Source of all values: a machine-learned model estimating the named method's output, not calculations or measurements. Some random noise has been added.

The ML-r²SCAN result for the segregation energy (best interface site versus semiconductor bulk, negative values favour pile-up) of an interstitial zirconium atom at the interface between copper (fcc) and germanium(110) (remark: an idealized interface) is about -1.9 eV.
For the binding energy of the complex (neutral defects, positive = bound) of interstitial Au next to interstitial Ti in zinc-blende GaSb (F-43m), ML-HSE06 yields 1.0 eV.
Next is H_i-O_i in zinc-blende aluminum arsenide (F-43m, no. 216), where ML-HSE06 puts the binding energy Eb (energy cost of separating the pair) for neutral pair from neutral constituents at 2.25 eV.
The table lists the ML-HSE06 binding energy of the complex (positive if bound) for neutral defects for the Co-Zn pair (Co_{Zn}–Zn_{i}) in cubic zinc monosulfide as 1.6 eV.
If you need the segregation energy per atom (most stable interface position minus a position inside the semiconductor) for the iron interstitial placed at the TaNi2-on-germanium(111) interface (remark: an idealized interface), ML-r²SCAN gives about -2.1 eV.
